Estimated by a model fitted to DFT

ML-HSE06 run on monoclinic HfO2 (P21/c), nearest-neighbour configuration of a single Ta atom replacing Hf and the Ti-on-Hf substitution finished: energy released by the reaction Ta_Hf(-1) + Ti_Hf(-2) → Ta_Hf–Ti_Hf(-3) = -0.31 eV